ZnSe(001)–Ni₃B interface / ML-r2SCAN / interface energy: 1.54 J/m²
V3Si on c-BN(001) / ML-r2SCAN / interface energy: 3.42 J/m²
GaAs(001)–TiPt₈ interface / ML-r2SCAN / interface energy: 0.20 J/m²
InAs(110)–ScPt interface / ML-r2SCAN / interface energy: 0.23 J/m²
c-BN(110)–ZrNi₂Si₂ interface / ML-r2SCAN / interface energy: 3.47 J/m²
GaSb(110)–MoIr interface / ML-r2SCAN / interface energy: 0.99 J/m²
SiGe(110)–CoGa interface / ML-r2SCAN / interface energy: 0.65 J/m²
3C-SiC(001)–Rh interface / ML-r2SCAN / interface energy: 0.53 J/m²
InAlP₂(110)–TaCr₂ interface / ML-r2SCAN / interface energy: 0.86 J/m²
Sr on AlN(10-10) / ML-r2SCAN / interface energy: 1.43 J/m²
Si(110)–Zr₃Au interface / ML-r2SCAN / interface energy: -0.49 J/m²
AlGaN₂(0001)–CuS₂ interface / ML-r2SCAN / interface energy: 0.75 J/m²
InGaP₂(001)–V₃Sb interface / ML-r2SCAN / interface energy: 0.21 J/m²
diamond(111)–RuO₂ interface / ML-r2SCAN / interface energy: 2.40 J/m²
AlGaSb₂(110)–CuZn interface / ML-r2SCAN / interface energy: 0.86 J/m²
Mo3Ga on ZnO(10-10) / ML-r2SCAN / interface energy: 1.71 J/m²
ZnTe(001)–Ru₂Si interface / ML-r2SCAN / interface energy: 1.36 J/m²
RhTe on GaN(10-10) / ML-r2SCAN / interface energy: 1.50 J/m²
Zr2Ni on Cd2SeTe(110) / ML-r2SCAN / interface energy: -0.13 J/m²
ZrOs on AlN(000-1) / ML-r2SCAN / interface energy: 2.51 J/m²
β-Ga₂O₃(100)–NbGe₂ interface / ML-r2SCAN / interface energy: 1.60 J/m²
Ge(111)–ZrH interface / ML-r2SCAN / interface energy: -0.43 J/m²
GaN(0001)–PtIn₂ interface / ML-r2SCAN / interface energy: 1.78 J/m²
Nb3Te on SiGe(001) / ML-r2SCAN / interface energy: 0.59 J/m²